Estimated by a model fitted to DFT

K (110)/InTaO4 (−111) interface by surrogate r2SCAN+rVV10 (remark: this method failed a lab check: a work of adhesion's change between two substrates) -> ideal work of separation 0.99 J/m2
monoclinic Nb6C5 (11-1) covered by cubic Rh (111) by surrogate r2SCAN+rVV10 -> ideal work of separation 4.19 J/m2
hexagonal MoSe2 (0001) covered by tetragonal WSi2 (110) by surrogate r2SCAN+rVV10 (remark: this method failed a lab check: work of separation) -> ideal work of separation 0.7 J/m2
tetragonal XeF2 (101) covered by rhombohedral Bi (0001) by surrogate r2SCAN+rVV10 (remark: this method failed a lab check: work of separation) -> ideal work of separation 0.24 J/m2
cubic HfW2 (100) covered by tetragonal FePd (001) by surrogate r2SCAN+rVV10 -> ideal work of separation 5.33 J/m2
tetragonal LaOF (100) covered by monoclinic MgWO4 (110) by surrogate r2SCAN+rVV10 -> ideal work of separation 0.86 J/m2
hexagonal CaAgAs (10-10) covered by trigonal CaMg2Bi2 (0001) by surrogate r2SCAN+rVV10 -> ideal work of separation 1.22 J/m2
orthorhombic Sr2Ge (001) covered by hexagonal Zr2InN (0001) by surrogate r2SCAN+rVV10 (remark: this method failed a lab check: work of separation) -> ideal work of separation 1.69 J/m2
monoclinic BiO2 (100) covered by cubic LaRu2 (100) by surrogate r2SCAN+rVV10 (remark: this method failed a lab check: work of separation) -> ideal work of separation 4.89 J/m2
cubic K2Te (110) covered by cubic La (100) by surrogate r2SCAN+rVV10 (remark: this method failed a lab check: work of separation) -> ideal work of separation 0.61 J/m2
cubic BaZrO3 (100) covered by orthorhombic Ru2Si (001) by surrogate r2SCAN+rVV10 (remark: this method failed a lab check: work of separation) -> ideal work of separation 1.54 J/m2
rhombohedral B6As (0001) covered by cubic TiC (100) by surrogate r2SCAN+rVV10 (remark: this method failed a lab check: work of separation) -> ideal work of separation 2.72 J/m2
cubic Cs (100) covered by cubic TiN (100) by surrogate r2SCAN+rVV10 -> ideal work of separation 0.35 J/m2
orthorhombic LaOS (110) covered by tetragonal SrBr2 (100) by surrogate r2SCAN+rVV10 -> ideal work of separation 0.84 J/m2
tetragonal MnPt (001) covered by orthorhombic NbB (010) by surrogate r2SCAN+rVV10 -> ideal work of separation 4.1 J/m2
I4/mmm HfH2(112) on P213 ZrOS(110) by surrogate r2SCAN+rVV10 (remark: this method failed a lab check: work of separation) -> ideal work of separation 1.98 J/m2
Fddd TiSi2(010) on Fm-3m HfC(100) by surrogate r2SCAN+rVV10 -> ideal work of separation 2.21 J/m2
hexagonal Zr (0001) covered by cubic Yb (111) by surrogate r2SCAN+rVV10 -> ideal work of separation 2.27 J/m2
orthorhombic Ba3P4 (110) covered by hexagonal Lu (10-11) by surrogate r2SCAN+rVV10 (remark: this method failed a lab check: work of separation) -> ideal work of separation 2 J/m2
orthorhombic AlGaN2 (100) [wurtzite (11-20)] covered by cubic Ni (110) by surrogate r2SCAN+rVV10 (remark: this method failed a lab check: work of separation) -> ideal work of separation 2.39 J/m2
rhombohedral TlSbTe2 (11-20) covered by tetragonal MnIr (112) by surrogate r2SCAN+rVV10 (remark: this method failed a lab check: work of separation) -> ideal work of separation 1.96 J/m2
hexagonal Tc (10-10) covered by rhombohedral Y2C (10-14) by surrogate r2SCAN+rVV10 -> ideal work of separation 3 J/m2
Cu3Au(111) on C-ended W2C(110) (ζ-Fe2N structure) by surrogate r2SCAN+rVV10 (remark: this method has passed no lab check, and failed one on pairs that react) -> ideal work of separation 2.69 J/m2
cubic ThP (100) covered by cubic MgPd (100) by surrogate r2SCAN+rVV10 -> ideal work of separation 2.5 J/m2
cubic PtAl (100) covered by orthorhombic AuSn4 (001) by surrogate r2SCAN+rVV10 -> ideal work of separation 1.58 J/m2
Pnma HfSi(210) on Cmcm InBr(010) by surrogate r2SCAN+rVV10 (remark: this method failed a lab check: work of separation) -> ideal work of separation 0.7 J/m2
Pm-3n Mo3Ge(110) on R-3m KErS2(0001) by surrogate r2SCAN+rVV10 (remark: this method failed a lab check: work of separation) -> ideal work of separation 0.5 J/m2
Pm-3m RuAl(100) on Cmc21 Al4CO4(010) by surrogate r2SCAN+rVV10 (remark: this method failed a lab check: work of separation) -> ideal work of separation 1.9 J/m2
orthorhombic AlInN2 (110) [wurtzite (10-10)] covered by cubic ThO2 (111) by surrogate r2SCAN+rVV10 -> ideal work of separation 1.34 J/m2
Ru (0001)/baddeleyite-type ZrO2 (111) interface by surrogate r2SCAN+rVV10 (remark: this method failed a lab check: a work of adhesion's change between two substrates) -> ideal work of separation 1.53 J/m2
rhombohedral Cr2O3 (01-12) covered by tetragonal NbPd3 (112) by surrogate r2SCAN+rVV10 (remark: this method failed a lab check: work of separation) -> ideal work of separation 2.6 J/m2
cubic Li (100) covered by tetragonal Nb5Ge3 (211) by surrogate r2SCAN+rVV10 -> ideal work of separation 1.9 J/m2